Calculated results with some random noise added

- β-Ga2O3, vacancy-assisted Be on Ga sites (with V_Ga), q = -4: approximate r2SCAN (remark: The guest and the vacancy have formal charges of one sign, so they may repel, and be kept together only by the definition) migration enthalpy (along [0 0 1]) 1.74 eV
- zinc-blende GaSb (F-43m), first-neighbour pair formed by one H atom in an interstitial position and one Si atom in place of a host Sb atom: approximate HSE06 neutral-state association energy 1.74 eV
- alpha-quartz SiO2, complex of C at an O site and a Li_i interstitial: approximate HSE06 (remark: C_O–Li_i(+1) is lower with its parts further apart) ε(+1/0) referenced to the valence band edge 3.2 eV
- Hf0.5Zr0.5O2 in hafnia's polar orthorhombic form, with Hf and Zr in alternate (001) planes, S_i, q = +2: approximate HSE06 migration barrier (along [1 0 0]) 1.51 eV